A fitted model's guesses for real and hypothetical materials:

With ML-r2SCAN+rVV10, we obtain for In3Bi2 in C2/c a permittivity at 633 nm (ε1) of -13.5.

With ML-r2SCAN meta-GGA, we obtain for Sr6Mg5Ag in Cmmm a permittivity at 633 nm (ε1) of -3.7.

With ML-r2SCAN meta-GGA, we obtain for Tm8AlInGa in P42/m a permittivity at 633 nm (ε1) of -7.1.

Calculations on Sc3As2S in P-3m1 with ML-r2SCAN meta-GGA yield a permittivity at 633 nm (ε1) of 8.0.